intermetallic Sc3Nb9Co8Ir4 in No. 139 was studied in ML-r²SCAN, where its bulk modulus equals 187 GPa.

non-crystalline Si0.69Na0.21Ti0.1O1.68 was studied in ML-r2SCAN+rVV10 (remark: a learned potential made the glass), where its formation energy equals -2.92 eV/atom.

The (301) surface of manganese silicide (Mn9Si) in No. 88 was studied in ML-r²SCAN, where its surface energy equals 1.67 J/m².

a VB2/AlSb (110) Schottky contact was studied in ML-r2SCAN with HSE06 band edges (remark: this method failed a lab check), where its electron barrier equals 0.80 eV.

Within ML-HSE06, the (211) surface of cesium thallium antimonide (Cs2TlSb) in No. 225 (from the bulk band edges) is found to have an ionization energy of 2.59 eV.

Within ML-r²SCAN, RbAlSiO4 in No. 159 (remark: without LO-TO splitting) is found to have a highest zone-center phonon of 1111 cm⁻¹.

Bi17As3Se8 in R-3m was studied in ML-r²SCAN, where its phonon-limited resistivity at 300 K equals 97 μΩ cm.

Within ML-r²SCAN, intermetallic MgRu2Al3 in No. 123 is found to have a formation energy of -0.55 eV per atom.

the Hf (0001)/GaN (10−10) interface was studied in ML-r2SCAN+rVV10 (remark: this method failed a lab check), where its work of separation equals 3.54 J/m².

fcc Al (110) grown on cubic Fe (110), fit 2 was studied in ML-r2SCAN+rVV10 (remark: this method failed a lab check), where its work of separation equals 3.62 J/m².

Within ML-r²SCAN, potassium sodium zirconium selenide (KNaZrSe3) in No. 15 is found to have an electronic permittivity by r2SCAN of 5.09.

Ag(111) on V-ended V3Si(111) (A15 structure) was studied in ML-r2SCAN+rVV10 (remark: this method failed a lab check), where its work of separation equals 2.55 J/m².